Q: What does ML-hybrid DFT (HSE06) give for ordered ScTe0.75S0.25 (Cmmm)?
A: The predicted band gap is 0.00 eV.

Q: What does ML-QSGW give for CaYAgSe2S (Cmcm)?
A: The predicted band gap is 3.02 eV.

Q: What does ML-hybrid DFT (HSE06) give for Rb8Cs8BiV7O32 (P1)?
A: The predicted band gap is 3.64 eV.

Task: estimate the ML-hybrid DFT (HSE06) result for InF3 (Pm-3m).
Answer: predicted band gap 6.30 eV